Neural-network predictions for known or invented materials:

ML-r²SCAN gives Li5YS4 (Immm) an average electron effective mass of 0.54 m0.